Estimates for ideal, clean interfaces

formula	theory	remark	work of separation [J/m²]
Fd-3m LaRh2(100) on Fm-3m Pd(100)	ML-r²SCAN+rVV10	-	3.9
Fm-3m TaN(100) on P63/mmc Sr(10-10)	ML-r²SCAN+rVV10	-	1.4
I4/mmm In(101) on P6/mmm CoSn(10-10)	ML-r²SCAN+rVV10	-	1.9
fcc Rh(110)/cubic YB12(111) stack	ML-r²SCAN+rVV10	-	5.4
tetragonal CuMnAs(100)/cubic ZnSe(110) stack	ML-r²SCAN+rVV10	this method failed a lab check: work of separation	0.7
cubic Cs2GeF6(110)/cubic InAs(110) stack	ML-r²SCAN+rVV10	-	0.3
monoclinic Ta2O5(100)/tetragonal CdAs2(110) stack	ML-r²SCAN+rVV10	-	0.7
Zn(0001) on a Ta2C(0001) substrate	ML-r²SCAN+rVV10	this method has passed no lab check, and failed one on pairs that react	3.4
B2 TiRe(100)/tetragonal Cu2ZnSiTe4(001) stack	ML-r²SCAN+rVV10	this method failed a lab check: work of separation	2.3
Pnma NiGe(001) on P-6m2 NbN(10-10)	ML-r²SCAN+rVV10	-	1.9
Pd(111) on an YSi(111) substrate	ML-r²SCAN+rVV10	this method has passed no lab check, and failed one on pairs that react	3.7
Cu(001) on GaN(10−10) (wurtzite structure)	ML-r²SCAN+rVV10	this method failed its lab check	2.1
fcc Pt(111)/cubic SrSe(100) stack	ML-r²SCAN+rVV10	this method failed a lab check: work of separation	1.3
Pnnm PtGe2(110) on P63mc CdS(0001)A	ML-r²SCAN+rVV10	this method failed a lab check: work of separation	0.9
α-Th(111)/cubic GaN(110) stack	ML-r²SCAN+rVV10	this method failed a lab check: work of separation	2.9
L12 Ni3Si(100)/triclinic HfZrO4(101) [baddeleyite (-101)] stack	ML-r²SCAN+rVV10	this method failed a lab check: work of separation	1.8
cementite-type Cr3C(001)/tetragonal CuGaSe2(101) stack	ML-r²SCAN+rVV10	this method failed a lab check: work of separation	2.8
cubic ScAl3(111)/cubic NaBr(100) stack	ML-r²SCAN+rVV10	this method failed a lab check: work of separation	0.3
rhombohedral NiTiO3(0001)/antifluorite K2S(111) stack	ML-r²SCAN+rVV10	-	1.6
orthorhombic SrV2O6(100)/rhombohedral SnSb2Te4(0001) stack	ML-r²SCAN+rVV10	-	0.2
Pbcn Mo2C(111) on P4132 Nb3Al2C(100)	ML-r²SCAN+rVV10	-	5.1
CuPd(110) on Mg-ended KMgF3(001) (cubic perovskite structure)	ML-r²SCAN+rVV10	this method failed a lab check: a work of adhesion's change between two substrates	0.6
cubic FeRh(110)/monoclinic MoO2(10-1) stack	ML-r²SCAN+rVV10	-	2
P21/m Ir4Si5(001) on Pmmn CuTe(001)	ML-r²SCAN+rVV10	-	0.8
C15 PrMg2(100)/orthorhombic PtSi(100) stack	ML-r²SCAN+rVV10	-	3.2
zinc-blende ZnTe(110)/cubic ErNiSb(110) stack	ML-r²SCAN+rVV10	-	1.5
α-SrTa2O6(100)/double perovskite Ca3WO6(10-1) stack	ML-r²SCAN+rVV10	-	2.1
Cmcm CaAg(010) on Pnma Co2Si(001)	ML-r²SCAN+rVV10	-	2.3
cubic HfW2(100)/hexagonal Pd2Si(10-10) stack	ML-r²SCAN+rVV10	-	4.3
bcc Mo(100)/sodalite-type Ca4Al6O13(100) stack	ML-r²SCAN+rVV10	this method failed a lab check: work of separation	2
P6222 TaGe2(10-11) on Fm-3m RbCl(110)	ML-r²SCAN+rVV10	this method failed a lab check: work of separation	0.5
monoclinic Pt3Si(11-1)/orthorhombic Ag2SO4(111) stack	ML-r²SCAN+rVV10	this method failed a lab check: work of separation	1.4